formula & symmetry & case & method & remark & result \\
\hline
ThLa2 & Pnma & - & ML-r2SCAN & - & bulk resistivity at room temperature 101 uOhm cm \\
amorphous Ta–Si–Ge–O (20.6 at.% Ta, 6.9 at.% Si, 2.4 at.% Ge and 70.1 at.% O) & - & - & ML-r2SCAN with HSE06's shift & a learned potential made the glass; this method failed a lab check & predicted Tauc bandgap E_g 4.89 eV \\
TlIr(113) & P4/mmm & - & ML-r2SCAN+rVV10 & - & electron work function 4.21 eV \\
Pnma YAlO3(100) on I-42d CuAlS2(101), fit 2 & - & - & ML-r2SCAN+rVV10 with HSE06 band edges & - & barrier height for holes going from YAlO3 to CuAlS2 -3.15 eV \\
gallium(010)/Hf-terminated strontium hafnate (101) & - & - & ML-r2SCAN+rVV10 & this method failed a lab check & ideal work of separation 1.09 J m-2 \\
HfO2 & P21/c & Nb on Hf's site & an ML model of the study of a defect (r2SCAN, against HSE06's band edges) & further charges may be stable & ΔH_f of the defect at E_F = E_VBM + E_g/2 in its most favorable growth limit 0.23 eV \\
SSi23O48 & C2 & - & ML-r2SCAN & - & formation energy -2.94 eV per atom \\
amorphous Sr56Si44 oxynitride with 24% N & - & - & ML-r2SCAN & a learned potential made the glass & predicted E_g (with band tails) 2.83 eV \\
La2NHI2 & Ibam & S on N's site & an ML model of the study of a defect (r2SCAN, against HSE06's band edges) & further charges may be stable & ΔH_f of the defect at E_F = E_VBM + E_g/2 in its most favorable growth limit 0.70 eV \\
bilayer PdBr & - & - & ML-r2SCAN+rVV10 & this method failed a lab check & W_sep 0.349 J m-2 \\
amorphous Ga–Al–O (34 at.% Ga, 6 at.% Al and 60 at.% O) & - & - & ML-r2SCAN+rVV10 & a learned potential made the glass & mass density ρ_m 4.96 g/cm³ \\
amorphous SbTe (atomic ratio Sb:Te = 22:78) & - & - & ML-r2SCAN+D3 & a learned potential made the glass & energy of formation (E_form) 0.05 eV per atom \\
Rb2MgPo2 & Ibam & - & ML-HSE06 & - & predicted E_g 2.16 eV \\
Ru4Co3V3O13(10-11) & P6/mmm & - & ML-r2SCAN & - & chlorine adsorption energy calculated with the r²SCAN functional -1.69 eV \\
US2Cl2 & C2/m & - & ML-r2SCAN+rVV10 & without LO-TO splitting & top zone-centre optical mode 497 1/cm \\
MgAg2Sn3As2S8 & I-42m & Ag vacancy & ML-r2SCAN with HSE06 band edges & further charges may be stable & (0/−) charge transition level above the VBM 0.03 eV \\
ZnZrO3 & R-3 & (01-12) surface, from the bulk band edges & ML-r2SCAN & - & ionization potential (IP) 6.36 eV \\
K2CaCdAg2Te4 & P63/mmc & - & ML-r2SCAN & - & high-frequency dielectric constant ε_∞ (r2SCAN) 6.42 \\
Hf3Ga9Co3Tc4RuW2 & P4mm & - & ML-r2SCAN & - & formation energy -0.33 eV per atom \\
C18H10AsBr4 & P-1 & - & ML-r2SCAN+rVV10 & - & average electron effective mass 2.76 m0 \\
CaCs2Cl4 & Pbam & - & ML-r2SCAN & without LO-TO splitting & top zone-centre optical mode 259 1/cm \\
cubic cadmium telluride (111)A/cubic Sc4C3(110) interface & - & - & ML-r2SCAN+rVV10 & this method failed a lab check & ideal work of separation 1.70 J m-2 \\
amorphous GeAsTe (atomic ratio Ge:As:Te = 12:17:71) & - & - & ML-r2SCAN+D3 & a learned potential made the glass & predicted bandgap without tail states 0.96 eV \\
Mg3MnAl2Si5Pt2 & C2/m & - & ML-r2SCAN & - & bulk modulus 110 GPa \\